Calculated results with some random noise added

{"compound": "ferroelectric orthorhombic HfO2", "system": "N on the O sublattice in the first coordination shell of one Mg atom in place of a host Hf atom", "method": "approximate HSE06", "remark": "the host may rearrange around Mg_Hf–N_O(+5); Mg_Hf–N_O(+5) may not be converged; the host may rearrange around Mg_Hf(0); the host may rearrange around N_O(+5); N_O(+5) may not be converged", "fixed-charge binding energy for Mg_Hf(0) + N_O(+5) → Mg_Hf–N_O(+5) [eV]": 2.44}